Output of a DFT surrogate for possibly hypothetical materials (not simulated directly)

At the ML-DFT-r2SCAN level, amorphous Co45Fe32Zr23 (remark: a learned potential made the glass; the modulus is about 15% above a fully relaxed glass's) shows an elastic modulus (E) of 127 GPa.
According to ML-r²SCAN+rVV10, a-Al₀.₈Zr₀.₂O₁.₄₃₈N₀.₁₀₈ (remark: a learned potential made the glass) has an elastic modulus (E) of 157 GPa.
At the ML-r²SCAN+rVV10 level, a-Al₀.₅₈Zr₀.₄₂O₀.₆₈₄N₀.₆₈₄ (remark: a learned potential made the glass) shows an elastic modulus (E) of 163 GPa.
According to ML-DFT-r2SCAN, amorphous Co49B23Cr20Al8 (remark: a learned potential made the glass; the modulus is about 15% above a fully relaxed glass's) has an elastic modulus (E) of 182 GPa.
According to ML-r²SCAN+rVV10, a-(Al₂O₃)₀.₃₅₄(TiO₂)₀.₆₁₁(In₂O₃)₀.₀₃₅ (remark: a learned potential made the glass) has an elastic modulus (E) of 140 GPa.
At the ML-r²SCAN+rVV10 level, amorphous Ni83Bi17 oxide (remark: a learned potential made the glass) shows an elastic modulus (E) of 81 GPa.
According to ML-r²SCAN+rVV10, amorphous Ti82B18 oxynitride with 62% N (remark: a learned potential made the glass) has an elastic modulus (E) of 157 GPa.
According to ML-r²SCAN+rVV10, amorphous Ni53P31Ge16 oxide (remark: a learned potential made the glass) has an elastic modulus (E) of 72 GPa.
According to ML-r²SCAN+rVV10, a-(Al₂O₃)₀.₂₈₂(In₂O₃)₀.₂₄₄(ZnO)₀.₂₄₄(SnO₂)₀.₂₂₉ (remark: a learned potential made the glass) has an elastic modulus (E) of 121 GPa.
According to ML-r²SCAN+rVV10, a-Al₀.₅Hf₀.₃₃Si₀.₁₇O₀.₂₆₃N₀.₉₉₁ (remark: a learned potential made the glass) has an elastic modulus (E) of 193 GPa.
According to ML-r²SCAN+rVV10, a-(Bi₂O₃)₀.₄₃(Al₂O₃)₀.₃₁(P₂O₅)₀.₂₆ (remark: a learned potential made the glass) has an elastic modulus (E) of 60 GPa.
According to ML-r²SCAN+rVV10, Al₇₄Ni₂₆ metallic glass (ρ = 2.255 g/cm³) (remark: a learned potential made the glass) has an elastic modulus (E) of 125 GPa.
According to ML-r²SCAN+rVV10, a-Si₄₃B₅₇ (at.%, ρ = 2.346 g/cm³) (remark: a learned potential made the glass) has an elastic modulus (E) of 172 GPa.
At the ML-r²SCAN+rVV10 level, a-Si₉As₃₂Se₅₉ (remark: a learned potential made the glass) shows an elastic modulus (E) of 13.9 GPa.
According to ML-r²SCAN+rVV10, a-(SiO₂)₀.₈₂₈(Al₂O₃)₀.₀₇₅(GeO₂)₀.₀₉₇ (remark: a learned potential made the glass) has an elastic modulus (E) of 68 GPa.
According to ML-r²SCAN+rVV10, a-Sn₈Te₂₀Se₇₂ (remark: a learned potential made the glass) has an elastic modulus (E) of 15.4 GPa.
At the ML-r²SCAN+rVV10 level, a-Zn₈Ge₈Te₃₀Se₅₄ (remark: a learned potential made the glass) shows an elastic modulus (E) of 18.3 GPa.
According to ML-r²SCAN+rVV10, a-Ge₁₄Te₄₅Se₄₁ (remark: a learned potential made the glass) has an elastic modulus (E) of 16.6 GPa.
According to ML-r²SCAN+rVV10, a-In₁₂Si₂₃Se₆₅ (remark: a learned potential made the glass) has an elastic modulus (E) of 16.7 GPa.
According to ML-r²SCAN+rVV10, a-(ZnO)₀.₇₃₂(SnO₂)₀.₂₃₇(In₂O₃)₀.₀₃₁ (remark: a learned potential made the glass) has an elastic modulus (E) of 105 GPa.
At the ML-r²SCAN+rVV10 level, a-(TeO₂)₀.₇₈(Al₂O₃)₀.₂₂ (remark: a learned potential made the glass) shows an elastic modulus (E) of 56 GPa.
At the ML-r²SCAN+rVV10 level, a-La₀.₇₇Zr₀.₂₃O₁.₂₅₆N₀.₂₃₉ (remark: a learned potential made the glass) shows an elastic modulus (E) of 84 GPa.
At the ML-r²SCAN+rVV10 level, a-(La₂O₃)₀.₅₁₅(ZrO₂)₀.₂₈₈(HfO₂)₀.₁₉₇ (remark: a learned potential made the glass) shows an elastic modulus (E) of 94 GPa.
At the ML-DFT-r2SCAN level, Fe₅₃Co₂₇B₂₀ metallic glass (remark: a learned potential made the glass; the modulus is about 15% above a fully relaxed glass's) shows an elastic modulus (E) of 178 GPa.